Compound; Symmetry; Method; Imaginary part of the interband dielectric function at 0.75 eV
thorium aluminum carbide ThAl₂C; R-3m; ML-DFT-r2SCAN; 25.1
Sc2Pd3CuAl4; P-4m2; ML-DFT-r2SCAN; 51
Nb2V3Ir; P63/mmc; ML-DFT-r2SCAN; 57
Sc₁₂Co₂BiSb₂Ir; R-3m; ML-DFT-r2SCAN; 33.8
Ir₃Y₂Cu intermetallic; Immm; ML-DFT-r2SCAN; 49.2
La₆SbTe₃Pd₂; C2/m; ML-r2SCAN+rVV10; 26.3
LaPdNi intermetallic; C2/m; ML-DFT-r2SCAN; 36.8
V₅MoAl₂ intermetallic; P-4m2; ML-DFT-r2SCAN; 61
GaCuIrMg₃Al₃; P-6; ML-DFT-r2SCAN; 57
Y5CuGa3; P63/mcm; ML-DFT-r2SCAN; 45.0
LaPtHg3; Cmcm; ML-DFT-r2SCAN; 47.8
IrCoZn₇Mg₆La₅; R-3m; ML-DFT-r2SCAN; 58
Cu₈Zn₅Mg₂Y₆La; P1; ML-DFT-r2SCAN; 61
SrCaP₇Au₆; P6₃mc; ML-DFT-r2SCAN; 7.4
Au₆Pd₂₁Ni₃TiHf₃; P4/mmm; ML-DFT-r2SCAN; 54
Mg₈Pd intermetallic; I4/mmm; ML-DFT-r2SCAN; 61
V2ZnC; R3m; ML-DFT-r2SCAN; 49.3
Rh₆CuAu₅ intermetallic; Cmmm; ML-DFT-r2SCAN; 86
magnesium indium telluride Mg₃InTe₄; I-42m; ML-r2SCAN+rVV10; 0.55
zirconium gold carbide Zr₃AuC; Imma; ML-DFT-r2SCAN; 23.8
ZnLaGeO; P4/nmm; ML-DFT-r2SCAN; 7.9
NbRh2Co2C; I4/mmm; ML-DFT-r2SCAN; 42.0
magnesium gallium germanide Mg₅Ga₄Ge; P4/mmm; ML-DFT-r2SCAN; 28.0
NbInTe₂S₂; P-6m2; ML-r2SCAN+rVV10; 5.9
Mg2Pd2Sn; Immm; ML-DFT-r2SCAN; 26.0
Nd9Sn2Pt4; P63/mmc; ML-DFT-r2SCAN; 46.5
Ta2MnSi3Ge3Pt2; Cm; ML-DFT-r2SCAN; 30.2
BaNiBeP; P4/nmm; ML-r2SCAN+rVV10; 20.3
TiPdVAl; F-43m; ML-DFT-r2SCAN; 16.4
BaHf6AuO10; P2; ML-DFT-r2SCAN; 3.88
zirconium diarsenide (ZrAs₂); P4/nmm; ML-DFT-r2SCAN; 19.2
Ti₂TaBi intermetallic; P4/mmm; ML-DFT-r2SCAN; 32.2